* LiO3RbTi (C2/c), at 300 K: ML-r2SCAN isotopically pure lattice thermal conductivity 4.3 W/(m K)
* Co2HgSiTe4 (I-42m), at 300 K: ML-r²SCAN+rVV10 isotopically pure lattice thermal conductivity 2.18 W/(m K)
* CaBi2Se4 (R-3m), at 300 K: ML-r²SCAN+rVV10 isotopically pure lattice thermal conductivity 2.51 W/(m K)
* O3SbTl (P6322): ML-r²SCAN+rVV10 mean lattice thermal conductivity with one isotope of each element at 300 K by the Boltzmann equation in r2SCAN 4.1 W/(m K)
* NH4CuPO4·H2O (P21/c), at 300 K: ML-r²SCAN+U isotopically pure lattice thermal conductivity 1.94 W/(m K)
* ordered InSe0.75S0.25 (Cm), temperature: 300: ML-r²SCAN+rVV10 mean lattice thermal conductivity with one isotope of each element at 300 K by the Boltzmann equation in r2SCAN 6.3 W/(m K)
* AgGaTeS (P1): ML-r²SCAN+rVV10 mean lattice thermal conductivity with one isotope of each element at 300 K by the Boltzmann equation in r2SCAN 0.87 W/(m K)
* InLiMgS15Sn3Te3 (Cm): ML-r²SCAN+rVV10 mean lattice thermal conductivity with one isotope of each element at 300 K by the Boltzmann equation in r2SCAN 1.88 W/(m K)